| compound | method | remark | average cation coordination |
|---|---|---|---|
| a-GaMgOx (Ga:Mg = 55:45) | ML-r2SCAN+rVV10 | a learned potential made the glass | 4.60 |